Estimated by a model fitted to DFT

compound, space group, system, method, result
ferroelectric orthorhombic hafnium dioxide, -, complex formed by a H interstitial and Re on the Hf site (H_i–Re_Hf), ML-estimated HSE06, pair binding energy for Re_Hf⁺ + H_i⁻ -> (Re_Hf–H_i)⁰ (positive if bound) 0.65 eV
wurtzite zinc(II) oxide, P63mc, complex formed by a C interstitial and Sn on the Zn site (C_i–Sn_Zn), ML-HSE06, pair binding energy for Sn_Zn⁺ + C_i⁰ + e⁻ -> (Sn_Zn–C_i)⁰ (positive if bound) 0.94 eV
4H-carborundum, -, complex formed by a Cr interstitial and a Cl interstitial (Cr_i–Cl_i), ML-estimated HSE06, pair binding energy for Cl_i⁻ + Cr_i⁺ -> (Cl_i–Cr_i)⁰ (positive if bound) 1.38 eV
w-aluminium nitride, -, complex formed by an Al vacancy and Fe on the Al site (V_Al–Fe_Al), estimated HSE06, pair binding energy for Fe_Al⁰ + V_Al⁰ -> (Fe_Al–V_Al)⁰ (positive if bound) 0.27 eV
diamond cubic elemental silicon, -, complex formed by a Mn interstitial and a Fe interstitial (Mn_i–Fe_i), estimated HSE06, pair binding energy for neutral pair from neutral constituents (positive if bound) 0.57 eV
β-gallia, -, complex formed by S on the O site and B on the Ga site (S_O–B_Ga), ML-estimated HSE06, pair binding energy for neutral pair from neutral constituents (positive if bound) 0.69 eV
hexagonal lanthanum(III) oxide, P-3m1, complex formed by a F interstitial and C on the La site (F_i–C_La), surrogate HSE06, pair binding energy for E_F at the CBM (positive if bound) -0.14 eV
alpha-aluminium oxide, -, complex formed by Mo on the Al site and C on the Al site (Mo_Al–C_Al), estimated HSE06, pair binding energy for C_Al⁰ + Mo_Al⁰ -> (C_Al–Mo_Al)⁰ (positive if bound) 1.63 eV
hexagonal gallium(III) nitride, -, complex formed by Nb on the Ga site and Li on the Ga site (Nb_Ga–Li_Ga), surrogate HSE06, pair binding energy for Li_Ga⁻ + Nb_Ga²⁺ -> (Li_Ga–Nb_Ga)⁺ (positive if bound) 1.44 eV
anatase titania, I41/amd, complex formed by Mg on the Ti site and Fe on the Ti site (Mg_Ti–Fe_Ti), estimated HSE06, pair binding energy for E_F at midgap (positive if bound) -0.17 eV
zinc-blende gallium(III) arsenide, -, complex formed by Te on the As site and Li on the Ga site (Te_As–Li_Ga), estimated HSE06, pair binding energy for E_F at the VBM (positive if bound) 0.69 eV
α-quartz silicon dioxide, P3221, complex formed by a Cu interstitial and an O vacancy (Cu_i–V_O), estimated HSE06, pair binding energy for V_O²⁺ + Cu_i⁺ -> (V_O–Cu_i)³⁺ (positive if bound) -1.45 eV
hafnium zirconate (HfZrO4), Pc, "complex formed by a Co interstitial and Al on the Hf site (Co_i–Al_Hf), ordered alloy phase", ML-estimated HSE06, pair binding energy for Fermi level at the host's own trapped hole's level (positive if bound) 1.22 eV
β-trisilicon tetranitride, -, complex formed by O on the N site and Ag on the Si site (O_N–Ag_Si), surrogate HSE06, pair binding energy for Ag_Si⁻ + O_N⁺ -> (Ag_Si–O_N)⁰ (positive if bound) 1.99 eV
zinc-blende SiGe, -, "complex formed by Zn on the Ge site and S on the Ge site (Zn_Ge–S_Ge), ordered alloy phase", ML-HSE06, pair binding energy for S_Ge²⁺ + Zn_Ge²⁻ -> (S_Ge–Zn_Ge)⁰ (positive if bound) 1.24 eV
2H-WSe2, P63/mmc, Si on W's site next to a vacancy of W, ML-HSE06, pair binding energy for Si_W²⁻ + V_W⁻ -> (Si_W–V_W)³⁻ (positive if bound) 0.06 eV
carbon (C), Fd-3m, complex formed by Zr on a lattice site and Sc on a lattice site (Zr_C–Sc_C), ML-predicted HSE06, pair binding energy for neutral pair from neutral constituents (positive if bound) 2.29 eV
monoclinic zirconium oxide, -, complex formed by a Cl interstitial and Si on the Zr site (Cl_i–Si_Zr), estimated HSE06, pair binding energy for neutral pair from neutral constituents (positive if bound) 1.08 eV
zinc-blende indium(III) phosphide, -, complex formed by an O interstitial and a Be interstitial (O_i–Be_i), estimated HSE06, pair binding energy for neutral pair from neutral constituents (positive if bound) 0.53 eV
CuAu-I ordered InGaAs2, -, "complex formed by Ge on the Ga site and Cl on the As site (Ge_Ga–Cl_As), ordered alloy phase", ML-HSE06, pair binding energy for Cl_As⁰ + Ge_Ga⁺ -> (Cl_As–Ge_Ga)⁺ (positive if bound) 0.42 eV
tetragonal strontium titanium oxide, I4/mcm, complex formed by N on the O site and C on the Ti site (N_O–C_Ti), estimated HSE06, pair binding energy for C_Ti⁺ + N_O⁷⁺ -> (C_Ti–N_O)⁸⁺ (positive if bound) 2.15 eV
rutile stannic oxide, -, complex formed by a F interstitial and Si on the Sn site (F_i–Si_Sn), surrogate HSE06, pair binding energy for neutral pair from neutral constituents (positive if bound) 0.76 eV
bixbyite indium sesquioxide, Ia-3, complex formed by Sc on the In site and Ga on the In site (Sc_In–Ga_In), surrogate HSE06, pair binding energy for Ga_In⁰ + Sc_In⁰ -> (Ga_In–Sc_In)⁰ (positive if bound) -0.01 eV
hafnon (hafnium orthosilicate), -, complex formed by Zn on the Si site and Mn on the Hf site (Zn_Si–Mn_Hf), estimated HSE06, pair binding energy for Mn_Hf⁰ + Zn_Si⁻ -> (Mn_Hf–Zn_Si)⁻ (positive if bound) 0.98 eV